Estimated by a model fitted to DFT

monoclinic HfO2, N occupying one O site paired with N at an interstitial site at nearest-neighbour distance; ML-HSE06 (remark: shallow levels aren't counted); ε(-2/-4) above the valence band maximum 4 eV
monoclinic ZrO2, nearest-neighbor pair of cadmium substituting for zirconium and cadmium substituting for zirconium; estimated HSE06 (remark: shallow levels aren't counted); transition level above valence band (0/-1) 1.1 eV
α-quartz SiO2 (P3221), Cu_i interstitial paired with interstitial nitrogen; surrogate HSE06 (remark: shallow levels aren't counted); E(+2/+1) − E_VBM 0.93 eV
θ-Al2O3, Li on the Al site paired with substitutional Mg on the Al sublattice; estimated HSE06 (remark: shallow levels aren't counted); location of ε(0/-1) above the valence band edge 1.05 eV
4H-SiC (P63mc), Pt atom occupying a C site paired with an extra, interstitial F atom; ML-predicted HSE06 (remark: shallow levels aren't counted); transition level for +1/0 relative to the VBM 1.24 eV
wurtzite GaN, interstitial Ga next to interstitial Ga; ML-predicted HSE06 (remark: shallow levels aren't counted); thermodynamic +2/+1 level above the valence band 2.78 eV